Within ML-r2SCAN meta-GGA, amorphous SiO2/HfO2 with an oxide layer of 75% Pm and 25% Sr (remark: a learned potential made the glass; this method failed a lab check; the HfO2 is largely crystalline) is found to have a Vth change of -0.748 V.
Within ML-r²SCAN+rVV10, Cu2BeGeSeS3 (Cm) is found to have a formation energy per atom of -0.55 eV/atom.
Within an ML model of a learned potential, a-SiO2–Al2O3–Y2O3 (73.4 mol% SiO2, 13.9 mol% Al2O3, 12.7 mol% Y2O3) is found to have a density ρ of 2.93 g/cc.
Within ML-r2SCAN meta-GGA, ZrCr2 on N-terminated diamond (110) is found to have an areal energy density of the interface of 3.74 J/m2.
Within ML-r²SCAN+rVV10 with HSE06 band edges, nitrogen incorporated on the tellurium sublattice (N_Te) in ordered Mg0.25Cd0.25Zn0.5Te (I-42m) (in the growth that favours it most) (remark: further charges may be stable) is found to have a ΔHf (EF = E_VBM + Eg/2) of 1.91 eV.
Within ML-r²SCAN with HSE06's shift, a-Si0.88B0.07Al0.05O0.37N1.05 (remark: a learned potential made the glass; this method failed a lab check) is found to have a predicted Eg (Tauc) of 4.73 eV.
Within ML-r²SCAN+rVV10, β-MoTe2 (001) grown on Zr3GeO8 (101) (remark: this method failed a lab check) is found to have an ideal work of separation of 0.49 J/m2.
Ta6Mn5Al (Immm) was studied in ML-r2SCAN meta-GGA, where its formation energy per atom equals -0.11 eV/atom.
ThO2 (111) with a Sb2Te3 (0001) overlayer was studied in ML-r²SCAN+rVV10 with HSE06 band edges, where its valence band offset of Sb2Te3 with respect to ThO2 equals 2.09 eV.
A neutral nitrogen monovacancy (V_N) in Ga4B39N32 (P-3m1) (N-rich) was studied in ML-r2SCAN meta-GGA, where its ΔEf equals 5.64 eV.
CuInSe2 (110) with a Sr2Nb2O7 (010) overlayer was studied in ML-r²SCAN+rVV10 with HSE06 band edges, where its valence band offset of Sr2Nb2O7 with respect to CuInSe2 equals -3.12 eV.
Au (111)/Ca-terminated CaSnO3 (010) (orthorhombic perovskite structure) was studied in ML-r²SCAN+rVV10 with HSE06 band edges, where its electron barrier height equals 1.62 eV.
Within ML-r2SCAN meta-GGA, a neutral nitrogen monovacancy (V_N) in ThCoGeN (P4/nmm) (N-rich) is found to have a ΔEf of 3.14 eV.
Within ML-r²SCAN+rVV10, the (41-50) facet of Lu3Pt4 (R-3) is found to have an electron work function of 3.88 eV.
Hf3Al3C5 (0001) grown on SnS2 (0001), lattice match 2 was studied in ML-r²SCAN+rVV10 (remark: this method failed a lab check), where its ideal work of separation equals 2.56 J/m2.
Within ML-HSE06 hybrid DFT, Li2BaSiO4 (Pmna) is found to have a formation energy per atom of -2.75 eV/atom.